Machine-learning estimates, not calculations

With ML-predicted HSE06, we obtain for an interstitial vanadium atom next to an interstitial Na atom in 3C-SiC (F4̄3m, #216) a binding energy of the complex (neutral pair from neutral constituents, > 0 is attractive) of 0.62 eV.

With surrogate HSE06, we obtain for Si on O's site next to W on Hf's site in baddeleyite-type HfO2 (remark: shallow levels aren't counted) a E(+4/+2) − E_VBM of 2.27 eV.

With ML-HSE06, we obtain for B at an Al site next to a Br_O substitution in α-Al2O3 (remark: shallow levels aren't counted) a transition level above valence band (-1/-3) of 7.75 eV.

Calculations on K at a site normally held by Zr next to an empty O lattice site in Hf0.5Zr0.5O2 in hafnia's polar orthorhombic form, with Hf and Zr in alternate (001) planes with estimated HSE06 yield a binding energy of the complex formed via K_Zr(-3) + v_O(0) → K_Zr–v_O(-3) of 0.66 eV.